# Estimates from a network trained on simulations for real and hypothetical materials (not first-principles results)

ML-r2SCAN+rVV10 run on NaAgGa2S4 (I4mm, tetragonal) finished: mh* = 1.1 m_e
ML-DFT (r2SCAN) run on SrZn15S16 (Pm, monoclinic), (101)-oriented surface finished: ionization energy = 6.0 eV